Learned estimates of DFT results for materials that may not exist (not calculations).

[ML-r2SCAN] Ga2TcOs [#225], (110)-oriented surface: γ_surf = 1.71 J/m^2
[ML-HSE06] NaSi3SnP2RuO16 [P-1]: electronic part of the relative permittivity (εel) = 2.93
[ML-r2SCAN] Re3Ir gate electrode on amorphous SiO2 (remark: a learned potential made the glass; this method failed a lab check): effective work function of the metal on the dielectric = 4.47 eV
[ML-r2SCAN with HSE06's shift] amorphous silicon-tellurium-selenium-sulfur (20 at.% Si, 5 at.% Te, 56 at.% Se and 19 at.% S) (remark: a learned potential made the glass; this method failed a lab check): estimated E_Tauc = 1.70 eV
[ML-r2SCAN+rVV10] Ba2AlCrS5 [#36]: estimated VBM–CBM gap = 1.45 eV
[ML-r2SCAN] crystalline NiW on amorphous HfO2 with 4.5 O/nm² between them (remark: a learned potential made the glass; this method failed a lab check): effective work function of the metal on the dielectric = 4.56 eV
[ML-r2SCAN] ZnO(10-10)–Ni2Si interface: interfacial energy = 1.23 J/m^2
[ML-r2SCAN] BaMg4Ta8Sn3 [P-3], (10-10) surface: γ_surf = 1.04 J/m^2
[an ML model of the study of a defect (r2SCAN+rVV10, against HSE06's band edges)] Mg19Al6Te13Se8S7 [#121], interstitial H atom (remark: further charges may be stable): energy of formation of the defect with the Fermi energy at the gap centre, in the growth limit that favours it = 1.45 eV
[ML-r2SCAN] S2Si [#225], neutral missing S atom, S-rich chemical potentials: energy of formation = 1.81 eV
[ML-r2SCAN] LiAg2VO4 [I4/mmm]: heat of formation = -1.59 eV/atom
[ML-r2SCAN] Ni8AsSi7 [#2], neutral missing Ni atom, Ni-rich chemical potentials: energy of formation = 1.73 eV
[ML-r2SCAN] La3Sc2Ag4As6 [#157], neutral missing La atom, La-rich chemical potentials: energy of formation = 4.92 eV
[ML-r2SCAN+rVV10] YbThSi2O7 [C2]: estimated VBM–CBM gap = 0.04 eV
[ML-r2SCAN] Sr2AuF8 [#12], (110)-oriented surface, from the bulk band edges: ionization potential (IP) = 7.01 eV
[ML-r2SCAN with HSE06 band edges] HfRu8Si7 [#146], interstitial Be atom, at the allowed chemical potentials that minimize its formation energy (remark: further charges may be stable): ΔHf (EF = E_VBM + Eg/2) = 2.27 eV
[ML-r2SCAN+rVV10] amorphous In75Ge13Ga12 oxide (remark: a learned potential made the glass): Young's modulus E = 105 GPa
[ML-r2SCAN] Y3IrSn3 [#12], one yttrium and one iridium atom with their lattice sites swapped, charge: 0: antisite pair formation energy (nearby sites) = 3.02 eV
[ML-HSE06 + SOC] Al0.0625Ga0.9375As/AlP0.6875Sb0.3125 heterojunction, strained to GaAs (001) (remark: this method failed a lab check): valence band lineup (first layer measured from the second layer) = 0.14 eV
[ML-HSE06] Li4Mn8Fe3GaO16 [#115]: electronic part of the relative permittivity (εel) = 3.84
[ML-r2SCAN+rVV10] RbKCaCl4 [#107] (remark: without LO-TO splitting): highest-frequency Γ mode without LO–TO splitting = 280 cm⁻¹
[ML-r2SCAN+rVV10] CaWO4 [I41/a], (001) surface: γ_surf = 0.74 J/m^2
[ML-r2SCAN] Rb[C(OH)4]Cl [#85], (001)-oriented surface: γ_surf = 0.18 J/m^2
[ML-r2SCAN] Sr6In2O [Fm-3m]: unscreened plasma frequency = 2.52 eV
[ML-r2SCAN] Sc8PtSn2 [#12], neutral missing Pt atom, Pt-rich chemical potentials: energy of formation = 4.24 eV
[ML-r2SCAN] Bi2OSe2 [#1]: direction-averaged phonon thermal conductivity of the isotopically pure crystal at 300 K from the Boltzmann transport equation with r2SCAN = 1.08 W/mK
[ML-r2SCAN+rVV10] Tl2GaBCl8 [Ibca]: effective mass of a hole (m*h) = 3.06 mₑ
[an ML model of a learned potential] amorphous Te37Sb11Se52: volumetric mass density = 5.15 g/cc
[ML-r2SCAN] ScHfRh2 [#63]: heat of formation = -0.98 eV/atom
[ML-HSE06] Bi26H10F8 [Cm]: estimated VBM–CBM gap = 0.25 eV
[ML-r2SCAN+rVV10] Rh3YBi2 [#194], neutral missing Rh atom, Rh-rich chemical potentials: energy of formation = 0.23 eV
[ML-r2SCAN+rVV10 with HSE06 band edges] tetragonal TiAl(110)/orthorhombic BaI2(100) contact (remark: this method failed a lab check): barrier height ΦBn = 1.04 eV